Properties predicted by machine learning for materials that may not exist (not first-principles results).

Q: What does ML-r²SCAN+rVV10 give for SeH5BN2O (space group P-3m1)?
A: The hole effective mass m_p* is 1.96 m_0.

Task: estimate the ML-r²SCAN+rVV10 result for Cd(C4H3N2Cl)2(TeCN)2 (space group P-1, no. 2).
Answer: hole effective mass m_p* 2.44 m_0

Q: What does ML-r²SCAN+rVV10 give for C7H6InIN4 (space group P-1, no. 2)?
A: The hole effective mass m_p* is 5.5 m_0.

Q: What does ML-r²SCAN+rVV10 give for Bi15 La1 O48 W8 (space group P1, no. 1)?
A: The hole effective mass m_p* is 5.5 m_0.

Q: What does ML-r²SCAN+U give for Co2 In1 O5 Ra1 (space group C2/m, no. 12)?
A: The hole effective mass m_p* is 4.8 m_0.

Task: estimate the ML-r²SCAN+rVV10 result for Mo1 O6 Sn3 (space group P-1, no. 2).
Answer: hole effective mass m_p* 1.52 m_0

Q: What does ML-r2SCAN give for Ga4O5 (space group P21)?
A: The hole effective mass m_p* is 2.35 m_0.

Q: What does ML-r²SCAN+U give for Co1 O8 Sn1 Ta2 (space group C2/c, no. 15)?
A: The hole effective mass m_p* is 9.0 m_0.

Q: What does ML-r²SCAN+U give for ZnMnGe2O6 (space group P21/c)?
A: The hole effective mass m_p* is 15.3 m_0.

Task: estimate the ML-r²SCAN+rVV10 result for Cr1 Cs3 S3 (space group C2/m, no. 12).
Answer: hole effective mass m_p* 9.7 m_0

Q: What does ML-r²SCAN+rVV10, without spin-orbit coupling, averaged at 300 K, over all directions give for Ba1 S2 Sn1 (space group Amm2, no. 38)?
A: The avg. m_h* is 0.35 m_0.

Task: estimate the ML-r²SCAN+rVV10 result for Cu1 I5 Li4 (space group R3m, no. 160).
Answer: hole effective mass m_p* 2.02 m_0

Q: What does ML-r²SCAN+U give for La5V2O12 (space group C2)?
A: The hole effective mass m_p* is 13.2 m_0.

Q: What does ML-r2SCAN give for As1 B1 Ca1 O5 (space group P21/c, no. 14)?
A: The hole effective mass m_p* is 6.3 m_0.

Task: estimate the ML-r²SCAN+rVV10 result for H28 N6 Si26 (space group P-1, no. 2).
Answer: hole effective mass m_p* 2.44 m_0

Task: estimate the ML-r²SCAN+rVV10 result for Cl9 S2 Zr5 (space group Amm2, no. 38).
Answer: hole effective mass m_p* 1.00 m_0